Approximate values from a learned model for possibly hypothetical materials (not simulated directly)

At the ML-r²SCAN level, HgBe₅I₁₂ (space group #5) shows a maximum polar-mode LO frequency ω_LO of 523 1/cm.
At the ML-r²SCAN level, K₃TiO₃(NH₂) (space group #2) shows a maximum polar-mode LO frequency ω_LO of 3501 1/cm.
According to ML-r²SCAN, LaGaOS2 (space group Pbcm) has a maximum polar-mode LO frequency ω_LO of 659 1/cm.
At the ML-r2SCAN+U and HSE06 level, Sr2BaTeO6 (space group C2/m) shows a maximum polar-mode LO frequency ω_LO of 709 1/cm.
At the ML-r2SCAN and HSE06 level, C8H6N2O (space group P21/c) shows a maximum polar-mode LO frequency ω_LO of 3340 1/cm.
At the ML-r2SCAN+rVV10 and r2SCAN level, BaSnS₂ (space group #14) shows a maximum polar-mode LO frequency ω_LO of 313 1/cm.
At the ML-PBEsol+U level, PtMo₂O₈ (space group #2) shows a maximum polar-mode LO frequency ω_LO of 966 1/cm.
According to ML-PBEsol+U, Mg₃GeO₄ (space group #65) has a maximum polar-mode LO frequency ω_LO of 659 1/cm.